These calculated values have been blurred a little, so none is exact

When Mg on Al's site next to Si on Al's site in α-Al2O3 is calculated with approximate HSE06 (remark: some electrons of Mg_Al–Si_Al(-4) may be the host's own), the transition level above valence band (-2/-4) is 7.84 eV.

We ran approximate HSE06 on a complex of a Ca_Hf substitution and N in place of one O atom in m-HfO2 (remark: the host may rearrange around Ca_Hf(0); the host may rearrange around N_O(+3)) and found that its binding energy (positive if they attract) (Ca_Hf(0) + N_O(+3) → Ca_Hf–N_O(+3)) is 2.88 eV.

When a nearest-neighbor pair of a Ta atom occupying a Hf site and La on the Zr site in Hf0.5Zr0.5O2 in hafnia's polar orthorhombic form, with Hf and Zr in alternate (001) planes is calculated with approximate HSE06, the energy of the 0/-1 transition above the valence band top is 4.98 eV.

When beryllium replacing silicon next to vanadium replacing silicon in 4H-carborundum is calculated with approximate HSE06 (remark: at or just beyond a band edge in HSE06), the (-2/-3) defect level above the top of the valence band is 2.76 eV.